Compound	Functional	Remark	p-type Schottky barrier [eV]
YSi(010)/CdBr2(0001) [4H polytype] stack	ML-r2SCAN+rVV10 with HSE06 band edges	this method failed a lab check	3.84
TaNi2(001)/Ca2PI(0001) stack	ML-r2SCAN+rVV10 with HSE06 band edges	this method failed a lab check	1.05
MgAg(111)/rhombohedral Ga2O3(0001) stack	ML-r2SCAN+rVV10 with HSE06 band edges	this method failed a lab check	4.22
ScAl3(111)/CaZn2As2(0001) stack	ML-r2SCAN+rVV10 with HSE06 band edges	this method failed a lab check	0.38